Crystal  Method  Remark  n-type SBH [eV]
W2B on SiGe(110)  ML-r2SCAN with HSE06 band edges  this method failed a lab check  0.60
Ni3B on top of ZnS(110)  ML-r2SCAN with HSE06 band edges  this method failed a lab check  1.38